crystal; symmetry; method; result
C14H18BrNO3; P-1, No. 2; ML-r2SCAN; electronic contribution to the dielectric constant 2.76
FeNb4Se8(0001) surface; P6_3/mmc, No. 194; ML-r2SCAN; r2SCAN-calculated hydrogen adsorption energy ΔE_H 0.02 eV